Zn2HfGeO6 in P-1, at 300 K by ML-r2SCAN meta-GGA => isotopically pure lattice thermal conductivity 4.4 W/(m K)